# Neural-network predictions for real and hypothetical materials

Q: What does ML-optB86b-vdW give for La₂C₂I (C2/c, No. 15)?
A: The predicted E_gap is 0.0 eV.

Q: What does ML-r2SCAN+rVV10 with HSE06 band edges give for the ML BiOBr/Ti₂CCl₂ interface (remark: this method failed a lab check)?
A: The electron Schottky barrier is -0.1 eV.

Task: estimate the ML-r2SCAN and PBEsol+U result for Np₂ScNa₃S₆ (C2/m, No. 12).
Answer: electronic dielectric constant 7.3

Q: What does ML-HSE06 give for TaLiNa₂Se₄ (P4̄2m, No. 111)?
A: The predicted E_gap is 3.3 eV.

Task: estimate the ML-HSE06 result for a Si_C center in C₂₄H₁₆N₂ (P1̄, No. 2) (remark: further charges may be stable).
Answer: charge-state transition level (0/-) referenced to the VBM 2.5 eV

Task: estimate the ML-r²SCAN result for Au₂Bi/SiGe(001).
Answer: specific interfacial energy 0.4 J/m^2

Task: estimate the ML-r²SCAN result for amorphous Mo44W56 (remark: a learned potential made the glass; the modulus is about 15% above a fully relaxed glass's).
Answer: Young's modulus (Y) 204 GPa

Task: estimate the ML-r²SCAN result for Ca₄Sc₂Li₂N₇ (I4/mmm, No. 139).
Answer: predicted E_gap 0.0 eV

Task: estimate the ML-r2SCAN+rVV10 result for Na2Sr4Ac2Te7O (P-1).
Answer: hole mass 1.1 mₑ

Q: What does ML-r2SCAN+rVV10 give for Sr₃BAsN₂(121) (Pnma, No. 62)?
A: The IP is 2.8 eV.

Task: estimate the ML-r2SCAN+rVV10 with HSE06 band edges result for F on Au's site in Cd2AuAlSe4 (I-42m) (in the growth that favours it most) (remark: further charges may be stable).
Answer: midgap formation energy 1.2 eV

Task: estimate the ML-r²SCAN result for glassy Co₆₀Te₁₅Nb₁₄Si₁₁ (remark: a learned potential made the glass; the modulus is about 15% above a fully relaxed glass's).
Answer: Young's modulus (Y) 114 GPa

Q: What does ML-r²SCAN give for Au₁₂BiGa₂InCr₂ (Cmcm, No. 63)?
A: The shear modulus G is 23 GPa.

Q: What does ML-r²SCAN give for InCrO4F (C2/m)?
A: The conduction-band effective mass is 4 mₑ.

Q: What does ML-r²SCAN give for In₃ZnLa₂ (Cm, No. 8)?
A: The plasma frequency is 2.7 eV.

Q: What does an ML model of a learned potential give for glassy 83Ga₂O₃-17Y₂O₃ (mol%)?
A: The density is 4.4 g/cm^3.